The numbers that follow are not calculations or measurements: all are machine-learned estimates of what the specified method would give. Some random noise has been added.

At the estimated HSE level, the E$_{bind}$ (positive means attraction) for neutral defects for W$_\text{Ge}$-Ca$_\text{Ge}$ in germanium is 1.9 eV.
For a vacancy whose nearest neighbours include two Sn and two Bi in diamond cubic Si (Fd-3m), estimated HSE gives the total binding energy (neutral cluster relative to all its separate neutral parts, positive if bound) as 4.9 eV.
Next is Hf on Si's site next to interstitial Li in zinc-blende SiGe (F-43m, an ordered alloy), where estimated HSE puts the binding energy Eb (isolated defects minus complex) for neutral pair from neutral constituents at 0.3 eV.
Based on estimated HSE, the binding energy of the added interstitial for a vacancy with three C on neighbouring lattice sites in diamond cubic silicon with an interstitial Cl atom attached (remark: all defects neutral) is estimated at about 5.00 eV.
Evaluating the pair binding energy (> 0 is attractive) for neutral defects for the complex formed by a substitutional silver dopant and a substitutional aluminum dopant in Si with estimated HSE gives 0.5 eV.
